These calculated values have been blurred a little, so none is exact.

Next is Ni in Ag at 800 K, where approximate r2SCAN puts the E_seg,min at -0.81 eV.
In the case of interstitial Cr (Cr_{i}) diffusion in α-quartz GeO2 (+3 charge state, unpaired electrons: 3), the [0 0 1] migration barrier from approximate HSE06 is 1.2 eV.
For reference, the approximate r2SCAN ΔE_seg (In0.25Ga0.75As bulk → interface) for B in place of Ga or In at the interface of In0.25Ga0.75As on GaAs(001) (0.78×10¹⁴ per cm²) is 0.13 eV.
For Al for Si in plane 2 (site 3, with 1 Ti and 4 Si as neighbours) at a contact of amorphous Ti0.62Si0.38 on Si, sample 1, the segregation energy E_seg from the bulk at the approximate r²SCAN (VASP, relaxed, force limit: 0.01) level of theory is -1.23 eV.
